These calculated values have been blurred a little, so none is exact

A vacancy left by a missing O atom directly beside an interstitial H atom in monoclinic ZrO2 in P21/c was studied in approximate HSE06, where its charge-conserving binding energy for v_O(0) + H_i(-1) → v_O–H_i(-1) equals 0.57 eV. Within approximate HSE06, the C-on-O substitution as a nearest neighbour of a vacant O site in sapphire (Al2O3) is found to have a stabilization energy of the pair in C_O(-1) + v_O(+1) → C_O–v_O(0) of 1.62 eV. Within approximate HSE06, Mg on Hf's site next to Sc on Hf's site in o-HfO2 in Pca21 (remark: the host may rearrange around Mg_Hf(+1)) is found to have a binding energy (attraction positive) for Mg_Hf(+1) + Sc_Hf(-1) → Mg_Hf–Sc_Hf(0) of 0.35 eV. The Ge-on-Ga substitution as a nearest neighbour of Zn at a site normally held by Ga in wurtzite GaN was studied in approximate HSE06, where its binding energy at E_F = the valence band's top equals -0.17 eV. Within approximate HSE06, a single N interstitial immediately neighbouring the N interstitial in wurtzite AlN is found to have a pair binding energy at total charge -2 of 0.35 eV. A nearest-neighbor pair of zinc substituting for gallium and substitutional sulfur on the oxygen sublattice in β-Ga2O3 in C2/m was studied in approximate HSE06, where its E_B (neutral) equals 1.11 eV.